Predictions of a model fitted to DFT for real and hypothetical materials (not first-principles results).

At the ML-r2SCAN level, ZnPdWO₆(0001) [P312] shows an E_vac − E_VBM of 7.75 eV.